Estimates from a network trained on simulations for known or invented materials (not simulated directly)

formula & theory & remark & valence band offset ΔE$_v$ (positive if lower in the second layer) [eV] \\
\hline
junction between Hg$_x$Cd$_{1-x}$Se (x = 0.5625) and In$_{0.6875}$Al$_{0.0625}$Ga$_{0.25}$As on a (001) InP substrate & ML-HSE06+SOC & this method failed a lab check & -0.25 \\
Al0.125Ga0.875As/In0.9375Ga0.0625P on GaAs(110) & ML-HSE06+SOC & this method failed a lab check & 0.18 \\
In0.5Ga0.5As0.9375P0.0625/In0.75Al0.25As0.75P0.25 on InP(110) & ML-HSE06+SOC & this method failed a lab check & 0.16 \\
ZnS0.875Se0.125/ZnS on GaP(110) & ML-HSE06+SOC & this method failed a lab check & 0.13 \\
junction between In$_{0.4375}$Al$_{0.5625}$As$_{0.25}$Sb$_{0.75}$ and InAs$_{1-x}$P$_x$ (x = 0.75) on a (001) InP substrate & ML-HSE06+SOC & this method failed a lab check & 0.87 \\
junction between Zn$_x$Cd$_{1-x}$S (x = 0.4375) and Ge$_{1-x}$Sn$_x$ (x = 0.0625) on a (001) Ge substrate & ML-HSE06+SOC & this method failed a lab check & -2.07 \\
junction between Si$_{1-x}$Ge$_x$ (x = 0.28125) and Si$_{1-x}$Ge$_x$ (x = 0.40625) on a (001) Si$_{0.25}$Ge$_{0.75}$ substrate & ML-HSE06+SOC & this method failed a lab check & -0.06 \\
CdSe/In0.75Ga0.25As on CdSe(001) & ML-HSE06+SOC & this method failed a lab check & -0.83 \\
junction between MgTe$_{1-x}$Se$_x$ (x = 0.875) and In$_{0.5625}$Al$_{0.125}$Ga$_{0.3125}$As on a (001) InP substrate & ML-HSE06+SOC & this method failed a lab check & -1.38 \\
junction between Si$_{1-x}$Ge$_x$ (x = 0.15625) and Si$_{1-x}$Ge$_x$ (x = 0.6875) on a (001) Si substrate & ML-HSE06+SOC & this method failed a lab check & -0.56 \\
junction between Si$_{1-x}$Ge$_x$ (x = 0.53125) and Si on a (110) Ge substrate & ML-HSE06+SOC & this method failed a lab check & 0.28 \\
junction between Al$_x$Ga$_{1-x}$Sb (x = 0.1875) and Zn$_x$Mg$_{1-x}$S (x = 0.5625) on a (001) InP substrate & ML-HSE06+SOC & this method failed a lab check & 2.31 \\
junction between Zn$_x$Cd$_{1-x}$Se (x = 0.4375) and AlSb on a (001) Al$_{0.375}$Ga$_{0.625}$Sb substrate & ML-HSE06+SOC & this method failed a lab check & -1.01 \\
In0.4375Ga0.5625As/In0.25Al0.75As on GaP(001) & ML-HSE06+SOC & this method failed a lab check & 0.49 \\
junction between Zn$_x$Cd$_{1-x}$Se (x = 0.3125) and In$_x$Ga$_{1-x}$As (x = 0.375) on a (001) Zn$_{0.375}$Cd$_{0.625}$Se substrate & ML-HSE06+SOC & this method failed a lab check & -0.87 \\
junction between In$_x$Ga$_{1-x}$P (x = 0.125) and GaAs$_{1-x}$Sb$_x$ (x = 0.1875) on a (110) GaAs substrate & ML-HSE06+SOC & this method failed a lab check & -0.68 \\
In0.4375Al0.0625Ga0.5As/InP on GaAs(001) & ML-HSE06+SOC & this method failed a lab check & 0.42 \\
junction between Ge and In$_{0.0625}$Al$_{0.25}$Ga$_{0.6875}$As on a (110) Ge$_{0.875}$Sn$_{0.125}$ substrate & ML-HSE06+SOC & this method failed a lab check & 0.73 \\
junction between In$_x$Ga$_{1-x}$P (x = 0.125) and Si$_{1-x}$Ge$_x$ (x = 0.21875) on a (001) In$_{0.25}$Al$_{0.75}$P substrate & ML-HSE06+SOC & this method failed a lab check & -0.34 \\
junction between GaSb and MgSe$_{1-x}$Te$_x$ (x = 0.375) on a (110) GaSb substrate & ML-HSE06+SOC & this method failed a lab check & 1.89 \\
junction between Ge and Si$_{1-x}$Ge$_x$ (x = 0.71875) on a (001) Si$_{0.75}$Ge$_{0.25}$ substrate & ML-HSE06+SOC & this method failed a lab check & 0.30 \\
junction between Zn$_x$Mg$_{1-x}$Te (x = 0.375) and In$_{0.3125}$Ga$_{0.6875}$As$_{0.75}$Sb$_{0.25}$ on a (110) GaSb substrate & ML-HSE06+SOC & this method failed a lab check & -0.80 \\
InP/In0.25Ga0.75As on GaAs(001) & ML-HSE06+SOC & this method failed a lab check & -0.39 \\
junction between In$_{0.5}$Al$_{0.1875}$Ga$_{0.3125}$As and GaAs$_{1-x}$P$_x$ (x = 0.6875) on a (001) GaAs substrate & ML-HSE06+SOC & this method failed a lab check & 0.25 \\
junction between InAs$_{1-x}$Sb$_x$ (x = 0.0625) and MgS$_{0.125}$Se$_{0.75}$Te$_{0.125}$ on a (001) InP substrate & ML-HSE06+SOC & this method failed a lab check & 1.57 \\
junction between GaAs and Si on a (110) Si substrate & ML-HSE06+SOC & this method failed a lab check & 0.55 \\
GaAs/Zn0.5625Cd0.4375Se on GaSb(001) & ML-HSE06+SOC & this method failed a lab check & 0.93 \\
junction between Hg$_x$Mg$_{1-x}$Se (x = 0.25) and InAs on a (001) GaAs substrate & ML-HSE06+SOC & this method failed a lab check & -1.31 \\
In0.5625Ga0.4375As0.625P0.375/InAs0.9375Sb0.0625 on In0.5625Al0.4375As(001) & ML-HSE06+SOC & this method failed a lab check & -0.32 \\
junction between In$_x$Al$_{1-x}$As (x = 0.125) and In$_x$Ga$_{1-x}$P (x = 0.6875) on a (001) InAs substrate & ML-HSE06+SOC & this method failed a lab check & -0.04 \\
junction between Si$_{1-x}$Ge$_x$ (x = 0.09375) and Si$_{1-x}$Ge$_x$ (x = 0.75) on a (001) Ge substrate & ML-HSE06+SOC & this method failed a lab check & -0.31 \\
junction between In$_x$Al$_{1-x}$As (x = 0.4375) and In$_x$Al$_{1-x}$As (x = 0.8125) on a (001) InP substrate & ML-HSE06+SOC & this method failed a lab check & -0.27 \\